Formula; Symmetry; Method; Reflectance at 450 nm [%]
In₃Pt₂Se₈; Cmc2₁; ML-r2SCAN meta-GGA; 38.2